Q: What does ML-r2SCAN give for tetragonal Sr2ScPd4Sn3 (space group P-4m2)?
A: The free-carrier plasma frequency is 3.38 eV.

Q: What does ML-r2SCAN give for hexagonal Sc2Cu6Ni3Ge3Au9 (space group P-6m2)?
A: The free-carrier plasma frequency is 4.03 eV.

Q: What does ML-r2SCAN give for orthorhombic Ti3P (space group Pnma)?
A: The free-carrier plasma frequency is 1.84 eV.

Task: estimate the ML-r2SCAN result for monoclinic Th10Si2Te5Se5 (space group P2_1/c).
Answer: free-carrier plasma frequency 2.33 eV

Q: What does ML-r2SCAN give for cubic Ru2MoAl (space group Fm-3m)?
A: The free-carrier plasma frequency is 3.89 eV.

Q: What does ML-r2SCAN give for NaPrGe (space group P-62m)?
A: The free-carrier plasma frequency is 0.37 eV.

Q: What does ML-r2SCAN give for monoclinic Nb5RhIr4 (space group C2/m)?
A: The free-carrier plasma frequency is 5.70 eV.

Q: What does ML-r2SCAN give for rhombohedral Ba6Cu4Ag3Pd6Au (space group R-3m)?
A: The free-carrier plasma frequency is 2.68 eV.

Q: What does ML-r2SCAN give for orthorhombic PrIrSi2 (space group Immm)?
A: The free-carrier plasma frequency is 3.23 eV.

Task: estimate the ML-r2SCAN result for monoclinic Cs3Ni5Bi4As3 (space group C2/m).
Answer: free-carrier plasma frequency 2.69 eV

Q: What does ML-r2SCAN give for trigonal Ge3MoN4 (space group P-3m1)?
A: The free-carrier plasma frequency is 2.51 eV.

Task: estimate the ML-r2SCAN result for monoclinic Ga6Zr7 (space group C2/m).
Answer: free-carrier plasma frequency 2.57 eV

Task: estimate the ML-r2SCAN result for monoclinic Ca3Al2Cu4Au2 (space group Cm).
Answer: free-carrier plasma frequency 4.34 eV

Q: What does ML-r2SCAN give for tetragonal YFe3Hg2Pd14 (space group I-4m2)?
A: The free-carrier plasma frequency is 3.49 eV.

Task: estimate the ML-r2SCAN+rVV10 result for cubic Dy4As3 (space group I-43d).
Answer: free-carrier plasma frequency 2.46 eV

Q: What does ML-r2SCAN give for monoclinic Ce2Sc2Te3 (space group P2/m)?
A: The free-carrier plasma frequency is 1.96 eV.

Task: estimate the ML-r2SCAN result for hexagonal YRe2W8Au6 (space group P6/mmm).
Answer: free-carrier plasma frequency 3.27 eV

Task: estimate the ML-r2SCAN result for rhombohedral Nb3Zn3Ga2Fe16 (space group R3m).
Answer: free-carrier plasma frequency 2.65 eV

Q: What does ML-r2SCAN give for cubic Be3Ga8 (space group Pm-3m)?
A: The free-carrier plasma frequency is 7.77 eV.

Task: estimate the ML-r2SCAN result for rhombohedral Ta4C3 (space group R3m).
Answer: free-carrier plasma frequency 1.96 eV

Task: estimate the ML-r2SCAN result for trigonal Tb4ZnCu3AgSb8Pd3 (space group P-3m1).
Answer: free-carrier plasma frequency 3.17 eV

Q: What does ML-r2SCAN give for C14 Laves phase HoTc2?
A: The free-carrier plasma frequency is 3.97 eV.

Q: What does ML-r2SCAN+rVV10 give for trigonal HfZr2N2H (space group P-3m1)?
A: The free-carrier plasma frequency is 5.39 eV.

Q: What does ML-r2SCAN give for CaZnGe2Ir9 (space group C2/m)?
A: The free-carrier plasma frequency is 2.95 eV.

Q: What does ML-r2SCAN give for tetragonal WMnAl (space group I4mm)?
A: The free-carrier plasma frequency is 2.74 eV.

Task: estimate the ML-r2SCAN result for triclinic Nb4CuRh5 (space group P-1).
Answer: free-carrier plasma frequency 3.49 eV

Task: estimate the ML-r2SCAN result for Hf2W3Ru (space group R-3m).
Answer: free-carrier plasma frequency 4.30 eV

Task: estimate the ML-r2SCAN result for ScNb2GeC (space group Cmcm).
Answer: free-carrier plasma frequency 3.39 eV

Q: What does ML-r2SCAN give for cubic MnAlCr4S8 (space group F-43m)?
A: The free-carrier plasma frequency is 1.89 eV.

Q: What does ML-r2SCAN give for tetragonal FeCo3Os4 (space group I4/mmm)?
A: The free-carrier plasma frequency is 4.37 eV.

Task: estimate the ML-r2SCAN result for tetragonal Nb8Al4In3Sn (space group P4/mmm).
Answer: free-carrier plasma frequency 3.74 eV

Q: What does ML-r2SCAN, from the Fermi surface give for cubic SrRu2 (space group Fd-3m)?
A: The average Drude plasma frequency is 4.92 eV.